ML-r2SCAN+rVV10 and HSE06 gives Rb2ZnSe2 (Ibam) a static dielectric constant ε<sub>0</sub> of 7.6. ML-HSE06 gives Tl<sub>2</sub>Sb<sub>3</sub>NbO<sub>11</sub> (C222<sub>1</sub>, no. 20) an estimated band gap of 2.53 eV. an ML model of a dielectric-dependent hybrid + SOC predicts that the BiScO<sub>3</sub>–PbTiO<sub>3</sub> heterointerface, coherently strained to (001)-oriented PbZr<sub>0.25</sub>Sn<sub>0.75</sub>O<sub>3</sub> (remark: this method failed a lab check) has a ΔE<sub>v</sub> (first layer relative to the second layer) of -0.34 eV. ML-r2SCAN gives the (201) face of Sr<sub>3</sub>PtIn<sub>3</sub> intermetallic (C2/m, no. 12) a specific surface energy of 0.58 J m-2.